* LiLaGe2 (space group Pnma, no. 62): ML-r2SCAN meta-GGA plasma frequency ωp 2.08 eV
* WPt2 (space group Immm): ML-r²SCAN, quasi-harmonic to first order r2SCAN-calculated average linear thermal expansivity at T = 300 K 7.4 ppm/°C
* ZnCoGeO4 (space group P4322, no. 95): ML-r²SCAN+U+rVV10 heat of formation -1.73 eV atom⁻¹
* Ti–Hf–O glass (27.3 at.% Ti, 6 at.% Hf and 66.7 at.% O): ML-r²SCAN+rVV10 (remark: a learned potential made the glass) energy of formation -3.39 eV atom⁻¹